# Neural-network predictions for possibly hypothetical materials

ML-r2SCAN+rVV10 with HSE06 band edges gives Fm-3m NiSi2(111) on Fm-3m MgO(100) (remark: this method failed a lab check) a Schottky barrier to the conduction band of 2.72 eV.